# Values estimated by a neural network for real and hypothetical materials (not calculations)

Crystal; Symmetry; System; Theory; Result
ZrGe2O6; No. 136; (110) surface; ML-r2SCAN; E_ads(N) from r2SCAN 2.35 eV
Sc4Mg3Ag; No. 123; (100) surface; ML-RPBE; DFT (RPBE) adsorption energy for N* -2.95 eV
Eu2Zr3Tl6Si3Rh3; No. 14; (10-1) surface; ML-RPBE; DFT (RPBE) adsorption energy for N* -0.55 eV
Sr3ZnSb2As2N4; No. 19; (103) surface; ML-r2SCAN; E_ads(H) from r2SCAN -0.93 eV
Ni2Zn2Ge; P-3m1; (10-12) surface; an ML model of the study of adsorption in HSE06+D4 (starting from r²SCAN's structures); HSE06-D4 Ead of Cl -1.39 eV
Co5PtBeGaAl4; No. 44; (010) surface; ML-RPBE; E_ads of OH (RPBE) -0.41 eV
CuMgMo2N3; No. 187; (0001) surface; an ML model of the study of adsorption in HSE06 (starting from r²SCAN's structures); NH3 adsorption energy (HSE06) -1.16 eV
K2ZnSe2; No. 72; (010) surface; an ML model of the study of adsorption in HSE06+D4 (starting from r²SCAN's structures); HSE06-D4 Ead of F 0.98 eV
MgO (magnesium monoxide); No. 225; (110) surface; an ML model of the study of adsorption in HSE06+D4 (starting from r²SCAN's structures); OH adsorption energy (HSE06+D4) 0.67 eV
La4P3; No. 166; (0001) surface; ML-r2SCAN; E_ads(H) from r2SCAN -1.14 eV
Ba6Ir2Pt6Au; P-62m; (20-21) surface; an ML model of the study of adsorption in HSE06+D4 (starting from r²SCAN's structures); HSE06-D4 Ead of C 2.33 eV
TiNb3S6; P6322; (0001) surface; ML-RPBE; E_ads of HCOO (RPBE) -2.82 eV